Estimated by a model fitted to DFT

ML-estimated r2SCAN+rVV10 run on film of TiSi2(010) (Fddd) on triclinic Mg2V2O7(001) (remark: this method failed a lab check: work of separation) finished: separation work = 1.12 J/m²
ML-estimated r2SCAN+rVV10 run on film of hexagonal La(0001) on tetragonal ZnSnAs2(110) (remark: this method failed a lab check: work of separation) finished: separation work = 2.24 J/m²
ML-estimated r2SCAN+rVV10 run on P63/mmc Zr(10-10) on Pm-3n Mo3Si(100) finished: separation work = 4.88 J/m²
ML-estimated r2SCAN+rVV10 run on film of tetragonal TaRu(110) on hexagonal Ta3AlC2(0001) finished: separation work = 5.4 J/m²